Machine-learning estimates, not calculations

Within ML-HSE06, a nearest-neighbor pair of Zr substituting for Si and Ni replacing a Hf atom in HfSiO4 (I41/amd) (remark: shallow levels aren't counted) is found to have a E(0/-1) − E_VBM of 1.69 eV.

Within ML-r2SCAN, diffusing Mg interstitials in charge state 0 in 4H-SiC is found to have a diffusion barrier of 1.99 eV.